Machine-learning estimates.

ML-r²SCAN+U shifted to the HSE06 gap run on SrMgFe4Pd2O12 (space group Pna21) finished: long-wavelength Δn = 0.065
ML-r²SCAN+rVV10 shifted to the HSE06 gap run on C2H4AgTiF (space group P-1, No. 2) finished: optical anisotropy Δn (589 nm) = 0.27
ML-DFT-r2SCAN run on Li2AlO(BO3) (space group P21/c), (001) surface finished: energy of occupied surface states above the valence band maximum = 0.60 eV
ML-DFT-r2SCAN run on Hf4C2TeS (space group P-6m2, No. 187) finished: θ_D = 416 K